Rough figures, taken from calculations and perturbed at random.

[approximate r²SCAN with hybrid band edges] The valence-band offset ΔE_v (barrier for holes) for amorphous SnO2 on GaN (remark: a learned potential made the glass) is about 1.17 eV.
In approximate r²SCAN with HSE06 band edges, the hole barrier height associated with NiZn on Ge(110) (remark: this method failed its lab check) is about 0.59 eV.
Estimated hole barrier height for a V₃Sn/O-terminated diamond(100) Schottky contact (remark: this method failed its lab check) (approximate r²SCAN with HSE06 band edges): 2.63 eV.
The approximate r²SCAN with HSE06 band edges result for the hole barrier height of a ZrNi/AlP(001) Schottky contact (remark: this method failed its lab check) is about 1.71 eV.
The approximate r²SCAN with HSE06 band edges hole barrier height for a Hf₂Ga/SiGe(100) Schottky contact (remark: this method failed its lab check) is about 0.7 eV.
Next is a fcc Ag(111) contact to orthorhombic As₂O₅(101) (remark: this method failed a lab check: a barrier's change between two metals on one substrate), where approximate r²SCAN+rVV10 with HSE06 band edges puts the hole barrier height at about 2.8 eV.
The approximate r²SCAN+rVV10 with HSE06 band edges functional places the hole barrier height for a B2 YAg(110) contact to trigonal Ge₂Sb₂Te₅(0001) (remark: this method failed a lab check: a barrier's change between two metals on one substrate) at about 0.27 eV.
Our approximate r²SCAN+rVV10 with HSE06 band edges estimate of the hole barrier height for a cubic ZrN(100) contact to tetragonal Ga₂AsP(100) [zincblende (110)] (remark: this method failed a lab check: a barrier's change between two metals on one substrate) is 0.48 eV.
Here the hole barrier height for a Fe₂B/Si(100) Schottky contact (remark: this method failed its lab check) is given by approximate r²SCAN with HSE06 band edges as about 1.4 eV.
Note that the approximate r²SCAN with HSE06 band edges hole barrier height for the a-HfSiO₄/Os₃Sr interface (remark: a learned potential made the glass; doubtful) is about 4.94 eV.
System: C2/m Nb6C5(11-1) on F-43m InP(110) (remark: this method failed a lab check: a barrier's change between two metals on one substrate); functional: approximate r²SCAN+rVV10 with HSE06 band edges; hole barrier height: 1.1 eV.
The hole barrier height obtained with approximate r²SCAN with HSE06 band edges for a Ti₂AlC/Si(110) Schottky contact (remark: this method failed its lab check) is about 0.49 eV.
